Neural-network predictions.

Q: What does ML-HSE06+SOC give for an InGaAs (56.25% In)/In<sub>0.8125</sub>Al<sub>0.125</sub>Ga<sub>0.0625</sub>As heterostructure, strained to InP (001) (remark: this method failed a lab check)?
A: The valence band offset of In<sub>0.5625</sub>Ga<sub>0.4375</sub>As with respect to In<sub>0.8125</sub>Al<sub>0.125</sub>Ga<sub>0.0625</sub>As is -0.01 eV.